ML estimates (not first-principles results).

yttrium fluoride (space group P63/m), H interstitial
functional: ML-r2SCAN with HSE06 band edges
remark: further charges may be stable
trap level E_t − E_v (+1/0): 6.74 eV

GaIrSe3 (space group R3m), Se-on-Ir antisite defect
functional: ML-HSE
remark: further charges may be stable
trap level E_t − E_v (+1/0): 0.51 eV

K2ZrSi3O9 (space group P63/m), vanadium-on-Zr substitution
functional: ML-DD-RSH-CAM
remark: further charges may be stable
trap level E_t − E_v (+1/0): 2.34 eV

Sr2GeSe4 (space group Ama2), F on Se's site
functional: ML-HSE
remark: further charges may be stable
trap level E_t − E_v (+1/0): 1.69 eV

Na2HgGeS4 (space group I-4), Sb on Ge's site
functional: ML-HSE
remark: further charges may be stable
trap level E_t − E_v (+1/0): 1.94 eV

Cu2Al2Te3Se (space group C2), Si-on-Al substitution
functional: ML-r2SCAN+rVV10 with HSE06 band edges
remark: further charges may be stable
trap level E_t − E_v (+1/0): 1.30 eV

NdAs3O9 (space group P21/m), H interstitial
functional: ML-HSE
remark: further charges may be stable; 4f levels left out
trap level E_t − E_v (+1/0): 3.61 eV

Ag2CdSnSe2S2 (space group Fmm2), Pt-on-S substitution
functional: ML-HSE
remark: further charges may be stable
trap level E_t − E_v (+1/0): 0.21 eV

Ba3Sn2P4 (space group P21/c), S-on-P substitution
functional: ML-HSE
remark: further charges may be stable
trap level E_t − E_v (+1/0): 1.32 eV

GeSe2 (space group Fdd2), As on Ge's site
functional: ML-HSE
remark: further charges may be stable
trap level E_t − E_v (+1/0): 1.29 eV

InAl3P4 (space group P-43m), P-on-Al antisite defect
functional: ML-r2SCAN with HSE06 band edges
remark: further charges may be stable
trap level E_t − E_v (+1/0): 1.51 eV

magnesium selenite (space group Pnma), F-on-O substitution
functional: ML-HSE
remark: further charges may be stable
trap level E_t − E_v (+1/0): 2.46 eV